Rough figures, taken from calculations and perturbed at random

{"compound": "monoclinic HfO2", "system": "Al_Hf-In_Hf pair", "method": "approximate HSE06", "equilibrium binding energy at mid-gap [eV]": 0.11}